Machine-learning estimates, not calculations

Within ML-predicted HSE06 hybrid DFT, Sc on Al's site next to W on Al's site in theta-Al2O3 [C2/m] is found to have a binding energy (neutral pair from neutral constituents, isolated defects minus complex) of 0.14 eV.
Within ML-HSE06 hybrid DFT, a defect pair of Ga at the La position and Te at the O position in A-type lanthana is found to have a binding energy (Ga<sub>La</sub><sup>0</sup> + Te<sub>O</sub><sup>8+</sup> ⇌ (Ga<sub>La</sub>-Te<sub>O</sub>)<sup>8+</sup>, isolated defects minus complex) of 1.71 eV.
A defect pair of In at the Zr position and Mo at the Zr position in monoclinic zirconium dioxide was studied in ML-HSE06 hybrid DFT, where its binding energy (In<sub>Zr</sub><sup>0</sup> + Mo<sub>Zr</sub><sup>2+</sup> ⇌ (In<sub>Zr</sub>-Mo<sub>Zr</sub>)<sup>2+</sup>, isolated defects minus complex) equals 0.21 eV.
A defect pair of Al at the Ge position and a vacant Ge site in zinc-blende Si<sub>0.5</sub>Ge<sub>0.5</sub> [F-43m] (ordered alloy phase) was studied in estimated HSE06 hybrid DFT, where its binding energy (Al<sub>Ge</sub><sup>-</sup> + Va<sub>Ge</sub><sup>0</sup> + h⁺ ⇌ (Al<sub>Ge</sub>-Va<sub>Ge</sub>)<sup>0</sup>, isolated defects minus complex) equals 0.66 eV.
Within ML-HSE06 hybrid DFT, a defect pair of an interstitial Be atom and an interstitial O atom in germanium (Ge) is found to have a binding energy (Be<sub>i</sub><sup>0</sup> + O<sub>i</sub><sup>0</sup> ⇌ (Be<sub>i</sub>-O<sub>i</sub>)<sup>0</sup>, isolated defects minus complex) of 0.67 eV.
A defect pair of Ag at the Al position and La at the Al position in aluminum nitride (AlN) was studied in ML-HSE06 hybrid DFT, where its binding energy (Ag<sub>Al</sub><sup>0</sup> + La<sub>Al</sub><sup>+</sup> ⇌ (Ag<sub>Al</sub>-La<sub>Al</sub>)<sup>+</sup>, isolated defects minus complex) equals 0.59 eV.
Within estimated HSE06 hybrid DFT, a defect pair of Ti at the Ga position and an interstitial C atom in gallium(III) nitride (GaN) is found to have a binding energy (Ti<sub>Ga</sub><sup>+</sup> + C<sub>i</sub><sup>+</sup> ⇌ (Ti<sub>Ga</sub>-C<sub>i</sub>)<sup>2+</sup>, isolated defects minus complex) of -0.19 eV.
Within surrogate HSE06 hybrid DFT, a defect pair of Fe at the Si position and P at the O position in low quartz (silicon dioxide) is found to have a binding energy (Fe<sub>Si</sub><sup>+</sup> + P<sub>O</sub><sup>+</sup> ⇌ (Fe<sub>Si</sub>-P<sub>O</sub>)<sup>2+</sup>, isolated defects minus complex) of 3.23 eV.
A defect pair of B at the Ga position and Li at the In position in monoclinic IGZO (InGaZnO<sub>4</sub>) [P2/m] (ordered alloy phase) was studied in ML-estimated HSE06 hybrid DFT, where its binding energy (B<sub>Ga</sub><sup>0</sup> + Li<sub>In</sub><sup>2-</sup> ⇌ (B<sub>Ga</sub>-Li<sub>In</sub>)<sup>2-</sup>, isolated defects minus complex) equals 0.09 eV.
Within surrogate HSE06 hybrid DFT, a defect pair of As at the O position and an interstitial Na atom in ferroelectric orthorhombic hafnia is found to have a binding energy (As<sub>O</sub><sup>5+</sup> + Na<sub>i</sub><sup>+</sup> ⇌ (As<sub>O</sub>-Na<sub>i</sub>)<sup>6+</sup>, isolated defects minus complex) of -0.51 eV.
Within ML-HSE06 hybrid DFT, a defect pair of Ag at the Sn position and Y at the Sn position in rutile stannic oxide is found to have a binding energy (Ag<sub>Sn</sub><sup>0</sup> + Y<sub>Sn</sub><sup>-</sup> ⇌ (Ag<sub>Sn</sub>-Y<sub>Sn</sub>)<sup>-</sup>, isolated defects minus complex) of 0.71 eV.
A defect pair of In at the C position and P at the Si position in 4H-silicon carbide was studied in estimated HSE06 hybrid DFT, where its binding energy (neutral pair from neutral constituents, isolated defects minus complex) equals 2.94 eV.
Within surrogate HSE06 hybrid DFT, a defect pair of Na at the Mo position and Re at the Mo position in 2H-molybdenum disulphide is found to have a binding energy (neutral pair from neutral constituents, isolated defects minus complex) of 1.75 eV.
Within estimated HSE06 hybrid DFT, a defect pair of a substitutional Ag impurity and an interstitial Mn atom in silicon (Si) is found to have a binding energy (n-type limit, E<sub>F</sub> = E<sub>c</sub>, isolated defects minus complex) of 1.82 eV.
A defect pair of As at the Se position and As at the Se position in 2H-tungsten diselenide [P6<sub>3</sub>/mmc] was studied in estimated HSE06 hybrid DFT, where its binding energy (As<sub>Se</sub><sup>0</sup> + As<sub>Se</sub><sup>0</sup> ⇌ (As<sub>Se</sub>-As<sub>Se</sub>)<sup>0</sup>, isolated defects minus complex) equals 0.49 eV.
Within ML-estimated HSE06 hybrid DFT, a defect pair of Al at the Si position and an interstitial O atom in beta-silicon nitride is found to have a binding energy (Al<sub>Si</sub><sup>-</sup> + O<sub>i</sub><sup>2-</sup> ⇌ (Al<sub>Si</sub>-O<sub>i</sub>)<sup>3-</sup>, isolated defects minus complex) of -0.82 eV.
A defect pair of C at the P position and F at the P position in gallium(III) phosphide (GaP) was studied in surrogate HSE06 hybrid DFT, where its binding energy (C<sub>P</sub><sup>-</sup> + F<sub>P</sub><sup>2-</sup> ⇌ (C<sub>P</sub>-F<sub>P</sub>)<sup>3-</sup>, isolated defects minus complex) equals -0.3 eV.
N on O's site next to interstitial Cr in MgO [Fm-3m] was studied in ML-HSE06 hybrid DFT, where its binding energy (p-type limit, E<sub>F</sub> = E<sub>v</sub>, isolated defects minus complex) equals -1.02 eV.
Within ML-estimated HSE06 hybrid DFT, a defect pair of Be at the Ti position and Ge at the Ti position in anatase titania is found to have a binding energy (Be<sub>Ti</sub><sup>2-</sup> + Ge<sub>Ti</sub><sup>0</sup> ⇌ (Be<sub>Ti</sub>-Ge<sub>Ti</sub>)<sup>2-</sup>, isolated defects minus complex) of 0.13 eV.
Within ML-predicted HSE06 hybrid DFT, a defect pair of Cl at the Te position and O at the Te position in cadmium telluride (CdTe) is found to have a binding energy (neutral pair from neutral constituents, isolated defects minus complex) of 0.2 eV.
A defect pair of C at the O position and Sr at the Be position in wurtzite beryllia [P6<sub>3</sub>mc] was studied in estimated HSE06 hybrid DFT, where its binding energy (C<sub>O</sub><sup>-</sup> + Sr<sub>Be</sub><sup>0</sup> ⇌ (C<sub>O</sub>-Sr<sub>Be</sub>)<sup>-</sup>, isolated defects minus complex) equals 0.98 eV.
Within estimated HSE06 hybrid DFT, a defect pair of Lu at the Zn position and P at the Zn position in zinc(II) oxide (ZnO) is found to have a binding energy (Lu<sub>Zn</sub><sup>+</sup> + P<sub>Zn</sub><sup>3+</sup> ⇌ (Lu<sub>Zn</sub>-P<sub>Zn</sub>)<sup>4+</sup>, isolated defects minus complex) of -1.22 eV.
Within estimated HSE06 hybrid DFT, a defect pair of N at the O position and Ta at the Sc position in cubic scandia [Ia-3] is found to have a binding energy (N<sub>O</sub><sup>+</sup> + Ta<sub>Sc</sub><sup>2+</sup> ⇌ (N<sub>O</sub>-Ta<sub>Sc</sub>)<sup>3+</sup>, isolated defects minus complex) of -0.36 eV.
A defect pair of Ba at the Hf position and an interstitial Na atom in monoclinic ordered Hf<sub>0.5</sub>Zr<sub>0.5</sub>O<sub>2</sub> [Pc] (ordered alloy phase) was studied in ML-HSE06 hybrid DFT, where its binding energy (Ba<sub>Hf</sub><sup>0</sup> + Na<sub>i</sub><sup>+</sup> ⇌ (Ba<sub>Hf</sub>-Na<sub>i</sub>)<sup>+</sup>, isolated defects minus complex) equals 0.33 eV.